amorphous Y₃₀.₈Na₆.₂Ti₄.₆O₅₈.₄
functional: ML-r²SCAN+rVV10
remark: a learned potential made the glass
dens.: 4.72 g/cm³